Please note that all values here are machine-learned estimates of the indicated method's results, not actual calculations or measurements. Some random noise has been added.

For reference, the ML-predicted DFT (r2SCAN) best-site segregation energy (interface minus semiconductor interior) for the S_i defect placed at the Lu<sub>3</sub>Si<sub>5</sub> (AlB2 type with ordered vacancies)-on-Si(111) interface (remark: an idealized interface) is about -2.99 eV.
Going by ML-predicted hybrid DFT (HSE06), the Eb for neutral pair from neutral constituents (positive means attraction) for N on O's site next to interstitial S in theta-Al2O3 (C2/m) should be 1.68 eV.
The short answer is that the ML-predicted DFT (r2SCAN) bulk-to-interface segregation energy for interstitial chlorine at the plane of contact between Ti<sub>3</sub>Pd<sub>5</sub> and Si(110) (remark: an idealized interface) is about -3.0 eV.
At the ML-predicted hybrid DFT (HSE06) level, the complex binding energy (sum of the two neutral formation energies minus that of the neutral pair) for the C_S substitutional defect immediately neighbouring beryllium at a site normally held by W in single-layer WS<sub>2</sub> is about 2.0 eV.
The value we adopt for the ML-predicted hybrid DFT (HSE06) interstitial detachment energy (cost of moving the added interstitial far from the cluster, all species neutral) of the F_i defect attached to a cluster of two S substituted next to a vacancy in elemental silicon (Si) is 2.63 eV.
Estimated pair binding energy (neutral defects, isolated defects minus complex) for a hydrogen–nickel defect pair (Hᵢ–Niᵢ) in α-quartz germania (ML-predicted hybrid DFT (HSE06)): 1.59 eV.
The value we adopt for the ML-predicted hybrid DFT (HSE06) Eb (neutral defects, energy cost of separating the pair) of the Ni–Hf complex (Ni_Ge–Hfᵢ) in zinc-blende SiGe (F4̄3m, no. 216, modeled as an ordered alloy) is 2.2 eV.
According to ML-predicted DFT (r2SCAN), the relaxed separation work for Cu(111) bonded to TiSi-terminated Ti<sub>5</sub>Si<sub>3</sub>(0001) (Mn5Si3 structure) with a sheet density of 6.3e14 chlorine atoms per cm² in between (remark: not checked against measurements) equals 0.23 J/m^2.
ML-predicted DFT (r2SCAN) | the NbRh<sub>3</sub>/Si(100) heterointerface hosting boron substituting for Si (remark: an idealized interface) | segregation energy | -1.0 eV
